Machine-learning estimates, not calculations

β-Si3N4, Nb_Si substitution beside As substituting for N by surrogate HSE06 (remark: shallow levels aren't counted) -> thermodynamic charge transition level (-1/-2) from the valence band 5.37 eV
wurtzite BeO, Li_Be substitution paired with Ta at a Be site by estimated HSE06 (remark: shallow levels aren't counted) -> ε(+2/+1) above the valence band maximum 3.84 eV
orthorhombic Si2N2O, substitutional Be on the Si site adjacent to Ca on the Si sublattice by estimated HSE06 (remark: shallow levels aren't counted) -> transition level above valence band (-3/-4) 3.82 eV
bulk 2H-MoS2, Ti on the Mo sublattice and the Na_Mo substitutional defect on neighbouring sites by ML-HSE06 (remark: shallow levels aren't counted) -> transition level above valence band (0/-1) 0.02 eV